Machine-learning estimates, not calculations

- cubic Ir(100)/C15 ScNi2(100) interface: ML-estimated r²SCAN+rVV10 work of separation 4.97 J m⁻²
- Mn5Si3-type Y5Si3(0001)/α-GaGeTe(0001) interface: ML-estimated r²SCAN+rVV10 (remark: this method failed a lab check: work of separation) work of separation 1.24 J m⁻²
- hexagonal NbN(10-12)/tetragonal BaTiO3(110) interface: ML-estimated r²SCAN+rVV10 (remark: this method failed a lab check: work of separation) work of separation 2.98 J m⁻²
- Co(0001)/CrB-type NbB(010): ML-estimated r²SCAN+rVV10 (remark: this method has passed no lab check, and failed one on pairs that react) work of separation 4.4 J m⁻²
- tetragonal NbAs(101)/orthorhombic Ru2Si(001) interface: ML-estimated r²SCAN+rVV10 work of separation 3.77 J m⁻²
- Rh(111)/M′-fergusonite-type YTaO4(010): ML-estimated r²SCAN+rVV10 (remark: this method failed a lab check: a work of adhesion's change between two substrates) work of separation 0.96 J m⁻²
- tetragonal Pd4S(100)/cubic ZrO2(110) interface: ML-estimated r²SCAN+rVV10 (remark: this method failed a lab check: work of separation) work of separation 1.63 J m⁻²
- cubic SrHg(110)/orthorhombic Sr3Sn2O7(100) interface: ML-estimated r²SCAN+rVV10 (remark: this method failed a lab check: work of separation) work of separation 0.7 J m⁻²
- fcc Pt(100)/fcc Al(111) interface: ML-estimated r²SCAN+rVV10 work of separation 5.31 J m⁻²
- tetragonal CuAl2(110)/rhombohedral BaSiF6(11-20) interface: ML-estimated r²SCAN+rVV10 (remark: this method failed a lab check: work of separation) work of separation 0.45 J m⁻²
- Pm-3m PrMg(100) on I-42d CuInSe2(101): ML-estimated r²SCAN+rVV10 (remark: this method failed a lab check: work of separation) work of separation 2.33 J m⁻²
- Fm-3m PbSe(111) on Pm-3m Na3OCl(100): ML-estimated r²SCAN+rVV10 work of separation 0.82 J m⁻²
- Pm-3n V3Sb(110) on I4/m Ti5Se4(100): ML-estimated r²SCAN+rVV10 work of separation 2.46 J m⁻²
- hexagonal Zr(10-10)/hexagonal AlN(0001)B interface: ML-estimated r²SCAN+rVV10 (remark: this method failed a lab check: work of separation) work of separation 3.77 J m⁻²
- Fddd TiSi2(111) on P4/mmm PdHg(110): ML-estimated r²SCAN+rVV10 work of separation 2.03 J m⁻²
- rhombohedral MoB2(10-14)/orthorhombic BaAg2(011) interface: ML-estimated r²SCAN+rVV10 work of separation 1.78 J m⁻²
- Sr(111)/FeSi-type RhSi(001): ML-estimated r²SCAN+rVV10 (remark: this method has passed no lab check, and failed one on pairs that react) work of separation 1.97 J m⁻²
- hexagonal TaB2(10-12)/cubic TiIr3(100) interface: ML-estimated r²SCAN+rVV10 work of separation 5.27 J m⁻²
- bcc Ta(111)/α-B6O(0001) interface: ML-estimated r²SCAN+rVV10 (remark: this method failed a lab check: work of separation) work of separation 4.06 J m⁻²
- cubic SnF3(100)/tetragonal BaZrN2(001) interface: ML-estimated r²SCAN+rVV10 work of separation 0.74 J m⁻²
- orthorhombic BaCl2(100)/PbFCl-type BaHBr(001) interface: ML-estimated r²SCAN+rVV10 work of separation 0.56 J m⁻²
- hexagonal Na3P(0001)/trigonal BaMg2Bi2(0001) interface: ML-estimated r²SCAN+rVV10 work of separation 1.27 J m⁻²
- orthorhombic CoB(210)/orthorhombic Ir2Si(001) interface: ML-estimated r²SCAN+rVV10 work of separation 3.78 J m⁻²
- orthorhombic Au2O3(110)/cubic LiBr(110) interface: ML-estimated r²SCAN+rVV10 work of separation 1.29 J m⁻²